ML estimates (not simulated directly):

We ran ML-r2SCAN+rVV10 on BaNbO3(100) on CuAl2(110) and found that its shortest interfacial contact distance is 1.87 angstrom.
When P63/mmc Ti3Al(10-10) on P63/m Nb3Se4(10-10) is calculated with ML-r2SCAN+rVV10, the shortest interfacial contact distance is 2.49 angstrom.
We ran ML-r2SCAN+rVV10 on SrF2(111) on Ti3AlC(110) and found that its shortest interfacial contact distance is 2.01 angstrom.
We ran ML-r2SCAN+rVV10 on MgCl2(0001) on BaCu2O2(001), lattice match 2 and found that its shortest interfacial contact distance is 2.62 angstrom.
We ran ML-r2SCAN+rVV10 on Fm-3m MgO(100) on Cmc21 K2S3(110) and found that its shortest interfacial contact distance is 2.72 angstrom.
When R-3m NaInSe2(10-14) on I-42d AgGaTe2(101) is calculated with ML-r2SCAN+rVV10, the shortest interfacial contact distance is 2.53 angstrom.
When MgF2(100) on PbBr2(100) is calculated with ML-r2SCAN+rVV10, the shortest interfacial contact distance is 2.65 angstrom.
We ran ML-r2SCAN+rVV10 on CaAgP(10-10) on Ge(111), lattice match 2 and found that its shortest interfacial contact distance is 2.38 angstrom.
We ran ML-r2SCAN+rVV10 on I41/amd ScVO4(101) on F-43m AlSb(110) and found that its shortest interfacial contact distance is 1.83 angstrom.
When CuAl2(101) on trigonal SiO2(01-11) is calculated with ML-r2SCAN+rVV10, the shortest interfacial contact distance is 1.74 angstrom.
When Fm-3m TbAs(100) on Pbam Ru5Si3(010) is calculated with ML-r2SCAN+rVV10, the shortest interfacial contact distance is 2.40 angstrom.
We ran ML-r2SCAN+rVV10 on RbCl(110) on MnTe(11-20) and found that its shortest interfacial contact distance is 2.63 angstrom.
We ran ML-r2SCAN+rVV10 on Ia-3d Y3Al5O12(110) on P-3m1 TiS2(0001) and found that its shortest interfacial contact distance is 2.31 angstrom.
When ScN(100) on GaAs(111)B is calculated with ML-r2SCAN+rVV10, the shortest interfacial contact distance is 1.92 angstrom.
We ran ML-r2SCAN+rVV10 on Al(100) on Ba5Ta4O15(0001) and found that its shortest interfacial contact distance is 2.03 angstrom.
We ran ML-r2SCAN+rVV10 on HfW2(111) on body-centered cubic W(110) and found that its shortest interfacial contact distance is 2.66 angstrom.
We ran ML-r2SCAN+rVV10 on Fm-3m Au(111) on P63mc InN(10-10) and found that its shortest interfacial contact distance is 2.19 angstrom.
When YN(100) on Rb2Te(111) is calculated with ML-r2SCAN+rVV10, the shortest interfacial contact distance is 3.13 angstrom.
When Ti5Te4(100) on Ti3AlC(100) is calculated with ML-r2SCAN+rVV10, the shortest interfacial contact distance is 2.22 angstrom.
When TaRu(110) on Mg2SiO4(100) is calculated with ML-r2SCAN+rVV10, the shortest interfacial contact distance is 2.12 angstrom.
When Ag2BaSnS4(001) on PbSe(100) is calculated with ML-r2SCAN+rVV10, the shortest interfacial contact distance is 2.97 angstrom.
When MgSe2(100) on Ag2BaGeS4(001) is calculated with ML-r2SCAN+rVV10, the shortest interfacial contact distance is 2.62 angstrom.
When BeS(110) on Sm2O2Se(01-11) is calculated with ML-r2SCAN+rVV10, the shortest interfacial contact distance is 1.57 angstrom.
We ran ML-r2SCAN+rVV10 on InP(100) on Ca2V2O7(001) and found that its shortest interfacial contact distance is 2.18 angstrom.
When BaSe(100) on BP(111)B is calculated with ML-r2SCAN+rVV10, the shortest interfacial contact distance is 2.10 angstrom.
When Au(111) on Ca2Ta2O7(100) is calculated with ML-r2SCAN+rVV10, the shortest interfacial contact distance is 2.24 angstrom.
We ran ML-r2SCAN+rVV10 on CuAlSe2(110) on TiRe(110) and found that its shortest interfacial contact distance is 2.40 angstrom.
When rhombohedral LaAlO3(10-14) on hexagonal NbN(10-10) is calculated with ML-r2SCAN+rVV10, the shortest interfacial contact distance is 1.94 angstrom.
When CuAu(101) on ZnSnAs2(110) is calculated with ML-r2SCAN+rVV10, the shortest interfacial contact distance is 2.40 angstrom.
We ran ML-r2SCAN+rVV10 on ZrRu(100) on Zr3Te(101) and found that its shortest interfacial contact distance is 2.54 angstrom.
When PdCoO2(0001) on Pd4S(100) is calculated with ML-r2SCAN+rVV10, the shortest interfacial contact distance is 2.47 angstrom.
When Cr(110) on Zn2SnO4(011) [spinel (111)], lattice match 2 is calculated with ML-r2SCAN+rVV10, the shortest interfacial contact distance is 1.96 angstrom.